Estimates for ideal, clean interfaces

ML-predicted r2SCAN+rVV10 gives Bi(0001) on TaSi2(0001) (C40 structure) (remark: this method has passed no lab check, and failed one on pairs that react) a work of separation of 1.23 J/m². ML-predicted r2SCAN+rVV10 predicts that R3m InSe(0001) on P-3m1 CaZn2P2(0001) has a work of separation of 0.45 J/m². ML-predicted r2SCAN+rVV10 gives the orthorhombic ZnGeN2(010)/rhombohedral Ga2O3(01-12) interface a work of separation of 3.06 J/m².